Rough figures, taken from calculations and perturbed at random

monoclinic HfO2 (space group P21/c), Sc on Hf's site next to Y on Hf's site by approximate hybrid DFT (HSE06) (remark: the host may rearrange around Sc_Hf–Y_Hf(+2); the host may rearrange around Sc_Hf(+1); the host may rearrange around Y_Hf(+1)) -> binding energy (positive if they attract) (Sc_Hf(+1) + Y_Hf(+1) → Sc_Hf–Y_Hf(+2)) 0.76 eV
4H-silicon carbide (space group P6_3mc), N_C–Mg_Si by approximate hybrid DFT (HSE06) -> binding energy (positive if they attract) (Mg_Si(0) + N_C(+1) → Mg_Si–N_C(+1)) 1.36 eV